Machine-learning estimates, not calculations

Formula; Symmetry; System; Functional; Remark; Result
monoclinic HfO2; P2_1/c, #14; Be(i)-Cu(i) complex; surrogate HSE06; shallow levels aren't counted; (-3/-1) transition level above the valence band 5.65 eV
SiC; P63mc; K migration by the vacancy mechanism, 4H, on Si's site, paired with a vacancy of Si, charge -2; surrogate r2SCAN; -; migration barrier 3.52 eV